Estimates for ideal, clean interfaces

- IrO2(101) (P42/mnm)/CuBr(100) (F-43m) stack: ML-r²SCAN+rVV10 (remark: this method failed a lab check: work of separation) work of separation (WoS) 0.81 J m⁻²
- TaB2(10-11) (P6/mmm)/BaBiO3(10-1) (C2/m) stack: ML-r²SCAN+rVV10 (remark: this method failed a lab check: work of separation) work of separation (WoS) 2.92 J m⁻²
- Ti2C(111) (Fd-3m)/SrMg(111) (Pm-3m) stack: ML-r²SCAN+rVV10 work of separation (WoS) 2.4 J m⁻²
- CuAu3(110) (Pm-3m)/AgIn5Se8(001) (P-42m) stack: ML-r²SCAN+rVV10 (remark: this method failed a lab check: work of separation) work of separation (WoS) 1.04 J m⁻²
- P4/mmm TiAlN2(001) [rock salt (100)] on P63mc AlN(10-10): ML-r²SCAN+rVV10 (remark: this method failed a lab check: work of separation) work of separation (WoS) 2.77 J m⁻²
- BaPd(010) (Cmcm)/AgCuS(010) (Cmcm) stack: ML-r²SCAN+rVV10 (remark: this method failed a lab check: work of separation) work of separation (WoS) 1.24 J m⁻²
- ScVO4(101) (I41/amd)/BaHI(001) (P4/nmm) stack: ML-r²SCAN+rVV10 work of separation (WoS) 0.3 J m⁻²
- AgScO2(01-12) (R-3m)/MgAl2Se4(0001) (R-3m) stack: ML-r²SCAN+rVV10 work of separation (WoS) 0.39 J m⁻²
- Dy(10-11) (P63/mmc)/Mn2Au(001) (I4/mmm) stack: ML-r²SCAN+rVV10 work of separation (WoS) 2.98 J m⁻²
- R-3m PtCoO2(11-20) on P6/mmm YB2(11-20): ML-r²SCAN+rVV10 work of separation (WoS) 2.98 J m⁻²
- Pt3Te4(0001) (R-3m)/ThNi2(10-11) (P6/mmm) stack: ML-r²SCAN+rVV10 work of separation (WoS) 1.75 J m⁻²
- Ta2Te3(20-1) (C2/m)/Rh2P(111) (Fm-3m) stack: ML-r²SCAN+rVV10 work of separation (WoS) 1 J m⁻²
- SiC(100) (F-43m)/P(010) (Cmce) stack: ML-r²SCAN+rVV10 work of separation (WoS) 2.47 J m⁻²
- Ag3Sn(001) (Pmmn)/NaRhO2(10-14) (R-3m) stack: ML-r²SCAN+rVV10 (remark: this method failed a lab check: work of separation) work of separation (WoS) 1.33 J m⁻²
- Fm-3m Al(100) on P63/mmc LaSeF(10-10): ML-r²SCAN+rVV10 (remark: this method failed a lab check: work of separation) work of separation (WoS) 0.43 J m⁻²
- SmRh(100) (Pm-3m)/BaSe(100) (Fm-3m) stack: ML-r²SCAN+rVV10 (remark: this method failed a lab check: work of separation) work of separation (WoS) 1.21 J m⁻²